Surrogate-model predictions

Task: estimate the ML-HSE06 result for the nearest-neighbour configuration of the N_O substitutional defect and Lu at a site normally held by Hf in HfO2 (Pca21) (remark: shallow levels aren't counted).
Answer: (0/-1) level measured from the valence band maximum 2.15 eV